Rough figures, taken from calculations and perturbed at random

When Va_Hf-F_O in o-hafnium(IV) oxide (space group Pca21) is calculated with approximate hybrid DFT (HSE06) (remark: F_O–v_Hf(+1) can rearrange into a lower defect; the host may rearrange around F_O–v_Hf(+1); the host may rearrange around F_O–v_Hf(0); F_O–v_Hf can rearrange into a lower defect), the (+1/0) CTL above the VBM is 1.4 eV.